According to ML-r2SCAN, Ba2PtNi3Sb4 (space group P-4m2, tetragonal) has a real part of the dielectric function at 633 nm of -0.8. At the ML-r2SCAN+rVV10 level, Ba(110) on CoSi(001) shows a film–substrate separation of 2.31 Å. At the ML-r2SCAN and r2SCAN+rVV10 level, magnesium iodide (MgI2) (space group P-6m2, hexagonal) shows an ionic dielectric constant of 3.13. At the ML-r2SCAN shifted to the HSE06 gap + SOC level, MgCoSe2 (space group I4/mcm) shows a theoretical maximum power conversion efficiency of a 0.5 μm thick solar cell from direct absorption of 13.6 %.